Output of a DFT surrogate (not simulated directly):

Formula & Symmetry & Case & Method & Result \\
\hline
GaZrNbO$_6$ & P321 & - & ML-r2SCAN meta-GGA & splitting between the lowest and second-lowest conduction bands 0.08 eV \\
Mn$_2$(OH)$_3$Cl & P2$_1$/c & - & ML-r2SCAN+U & Weiss temperature θ$_W$ -69 K \\
Y$_2$Ga & Fd$\bar{3}$m & neutral yttrium vacancy ($\mathrm{V_{Y}}$), Y-rich & ML-r2SCAN meta-GGA & unrelaxed defect formation energy 1.74 eV \\
Ni$_{11}$V$_2$O$_{16}$ & Cm & - & ML-r2SCAN+U & DOS effective mass m*$_{DOS}$ (holes) 5.0 mₑ \\